Approximate values from a learned model for materials that may not exist (not simulated directly):

Crystal & Symmetry & Case & Method & Remark & Result \\
\hline
CoTi$_3$Sb$_2$(PO$_4$)$_6$ & R3, no. 146 & - & ML-r2SCAN+U & - & predicted least direct gap 1.2 eV \\
ordered Ge$_{0.25}$Si$_{0.75}$O$_2$ & P3$_2$21, no. 154 & Sb$_\text{Ge}$ defect & ML-HSE06 hybrid DFT & further charges may be stable & transition level below conduction band (+1/0) 3.3 eV \\
Al$_4$TlGaSb$_6$ & Cc, no. 9 & - & ML-r2SCAN+rVV10 & - & bulk over shear modulus 1.9 \\
Ag$_2$SrGeSe$_4$ & P$\bar{1}$, no. 2 & (01$\bar{2}$) facet & ML-r2SCAN meta-GGA & - & predicted gap at face 0.5 eV \\
PtSn(10$\bar{1}$1) grown on CdZnTe$_2$(100) [zincblende (110)] & - & - & ML-r2SCAN+rVV10 & - & shortest distance across 2.6 Å \\
Sc$_3$Cu$_8$Zn & R3m, no. 160 & - & ML-r2SCAN meta-GGA & - & magnetisation 0.05 T \\
La$_2$Sn$_5$–AlN(0001) interface & - & - & ML-r2SCAN with HSE06 band edges & this method failed a lab check & hole barrier 3.4 eV \\
Ca$_8$Zr$_7$Cd$_2$B$_{14}$O$_{45}$ & P1, no. 1 & - & ML-r2SCAN+U and HSE06 & - & largest longitudinal d 2 pC/N \\
Cu16B15AsSe32 & I-4 & - & ML-r2SCAN+rVV10 & - & mean sound speed 3.2 km/s \\
InGa$_8$Co$_4$Ru & P4/mmm, no. 123 & - & ML-r2SCAN meta-GGA & - & rms Fermi velocity 4.4 ×10⁵ m/s \\
Cd$_2$YNbO$_6$ & I4/m, no. 87 & - & ML-r2SCAN and HSE06 & - & birefringence 0.03 \\
Ca$_2$Ti$_3$CdCuIr & P4/mmm, no. 123 & - & ML-r2SCAN meta-GGA & - & interband ε2 (2 eV) 17 \\
Li$_3$Sr$_3$La$_5$O$_{12}$ & Pm, no. 6 & - & ML-r2SCAN meta-GGA & - & largest harvesting figure 0.9 GPa \\
LiThBe$_4$InN$_5$ & P2$_1$2$_1$2$_1$, no. 19 & - & ML-r2SCAN shifted to the HSE06 gap & - & onset of direct absorption at 10 per μm 3.2 eV \\
Ba$_2$TiZn$_2$Te$_2$O$_{10}$ & P1, no. 1 & - & ML-r2SCAN+rVV10 shifted to the HSE06 gap & - & predicted onset above band gap 0.09 eV \\
Tb$_5$Ag$_2$Bi & I4/mcm, no. 140 & - & ML-r2SCAN meta-GGA & - & reflectance (650 nm) 53 % \\
FeSi$_7$H$_6$ & P$\bar{4}$3m, no. 215 & - & ML-r2SCAN meta-GGA & - & distance to the next valence band of its spin 0.02 eV \\
Sr$_2$SnSe$_2$S$_2$ & P2$_1$/m, no. 11 & - & ML-r2SCAN+rVV10 shifted to the HSE06 gap & - & refractive index at 589 nm (along c) 2.6 \\
YZr2Pd4In & R-3m & - & ML-r2SCAN meta-GGA & - & highest plasma frequency 3.4 eV \\
Pb$_3$KRu$_2$O$_8$ & P$\bar{3}$m1, no. 164 & - & ML-r2SCAN meta-GGA & - & electron mass (in the ab plane) 6 m_e \\
CoGeS$_3$ & C2/m, no. 12 & V$_\text{Co}$ defect & ML-r2SCAN+rVV10 with HSE06 band edges & further charges may be stable & transition level below conduction band (0/-1) 1.3 eV \\
Li$_6$CuF$_8$ & P$\bar{3}$1m, no. 162 & - & ML-r2SCAN meta-GGA & - & hole density of states mass 15 m_e \\
MoSm4W3 & Pmna & - & ML-r2SCAN meta-GGA & - & reflectance (550 nm) 54 % \\
Sr$_2$Rh$_7$Zn & P$\bar{4}$m2, no. 115 & - & ML-r2SCAN meta-GGA & - & states at the Fermi level 1.0 per eV per atom \\